## crystalline Al3Mo on amorphous ZrO2
ML-r2SCAN results
remark: a learned potential made the glass
unrelaxed W_sep: 2.09 J m⁻²

## proustite Ag₃AsS₃(112̄0) with an orthorhombic Zn₂SnO₄(101) [spinel (111)] overlayer
ML-r²SCAN+rVV10 results
remark: this method failed a lab check
ideal work of separation (W_sep): 1.08 J m⁻²